Machine-learning estimates, not calculations

Ag₂BaSnS₄(001) with a TiB₂(10-12) overlayer
functional: ML-r²SCAN+rVV10
remark: this method failed a lab check: work of separation
work of separation: 2.39 J/m²

P4/mmm BaNb4O6(001) on Fdd2 Sr3P4(110)
functional: ML-r²SCAN+rVV10
remark: this method failed a lab check: work of separation
work of separation: 1.15 J/m²

RuAl(110) on Ti2N(101) (anti-rutile structure)
functional: ML-r²SCAN+rVV10
remark: this method has passed no lab check, and failed one on pairs that react
work of separation: 3.62 J/m²

P63/mmc AuSn(0001) on Fm-3m ThN(100)
functional: ML-r²SCAN+rVV10
work of separation: 2.29 J/m²

P4/mmm FePt(100) on Pnnm CuSe2(101)
functional: ML-r²SCAN+rVV10
work of separation: 2.41 J/m²

Ru₇B₃(0001) with a Cd(0001) overlayer
functional: ML-r²SCAN+rVV10
work of separation: 2.93 J/m²

Bi₂Te₃(0001) with a CdTe(111)A overlayer
functional: ML-r²SCAN+rVV10
work of separation: 0.34 J/m²

P63/mmc Mg(0001) on I-42m Ag2ZnSnS4(103)
functional: ML-r²SCAN+rVV10
remark: this method failed a lab check: work of separation
work of separation: 1.37 J/m²

WN(0001) with an In(110) overlayer
functional: ML-r²SCAN+rVV10
work of separation: 3.09 J/m²

Ta₅N₆(0001) with a PdCu₃(111) overlayer
functional: ML-r²SCAN+rVV10
work of separation: 2.87 J/m²

hexagonal CdSe(0001)A with an YNi₂(111) overlayer
functional: ML-r²SCAN+rVV10
remark: this method failed a lab check: work of separation
work of separation: 2.44 J/m²

ScSi(010) with a ScTe(10-10) overlayer
functional: ML-r²SCAN+rVV10
work of separation: 0.72 J/m²

CuAlTe₂(110) with a K₂PtS₂(001) overlayer
functional: ML-r²SCAN+rVV10
work of separation: 0.33 J/m²

perovskite CaSnO₃(001) with a Ti(0001) overlayer
functional: ML-r²SCAN+rVV10
remark: this method failed a lab check: work of separation
work of separation: 5.07 J/m²

YGe(001) with a Zr₂Si(101) overlayer
functional: ML-r²SCAN+rVV10
work of separation: 2.43 J/m²

R-3m Ti8C5(01-15) on P63/mmc AlTi4N3(0001)
functional: ML-r²SCAN+rVV10
work of separation: 3.95 J/m²